Within ML-r2SCAN, Zr$_3$Sc$_2$InSb$_3$O$_{18}$ [No. 160] is found to have a κ$_L$ (avg., isotopically pure, 300 K, r2SCAN-BTE) of 5 W m⁻¹ K⁻¹.
Within ML-r2SCAN with HSE06 band edges, erbium at the strontium position (ErSr) in Sr$_2$PO$_3$N [No. 62] (remark: further charges may be stable; 4f levels left out) is found to have a (+/0) level relative to the valence band maximum of 4.6 eV.
Within ML-HSE06, lutetium at the tantalum position (LuTa) in Sr$_3$Ta$_6$Si$_4$O$_{26}$ [No. 189] (remark: further charges may be stable) is found to have a (+/0) level relative to the valence band maximum of 1.0 eV.
Within ML-r2SCAN+rVV10, Pt$_3$Sn (111)/OsO$_2$ (110) (rutile structure) (remark: this method failed a lab check) is found to have a work of interfacial separation per unit area of 1.8 J m-2.